Surrogate-model predictions

surrogate r2SCAN+rVV10 predicts that P42/mnm TaO2(101) on P-3m1 TiTe2(0001) has a work of separation of 0.67 J/m².

surrogate r2SCAN+rVV10 gives P-6m2 WN(0001) on Pm-3m YbIn(110) a work of separation of 3.35 J/m².

surrogate r2SCAN+rVV10 gives P42/mnm IrO2(100) on Im-3m Na(100) a work of separation of 2.55 J/m².

surrogate r2SCAN+rVV10 gives Fm-3m Ni(110) on I4/mcm KInTe2(100) (remark: this method failed a lab check: work of separation) a work of separation of 1.74 J/m².

surrogate r2SCAN+rVV10 predicts that a film of cubic Cu2O(110) on tetragonal CdSnP2(101) has a work of separation of 1.2 J/m².

surrogate r2SCAN+rVV10 predicts that a film of hexagonal Nb2AlC(0001) on orthorhombic NdGaO3(110) (remark: this method failed a lab check: work of separation) has a work of separation of 2.78 J/m².

surrogate r2SCAN+rVV10 predicts that the Cr(110)/Bi2O3(−101) (bismite type) interface (remark: this method failed a lab check: a work of adhesion's change between two substrates) has a work of separation of 2.09 J/m².

surrogate r2SCAN+rVV10 predicts that a film of W(110) [Im-3m] on orthorhombic Pd3S(110) has a work of separation of 4.04 J/m².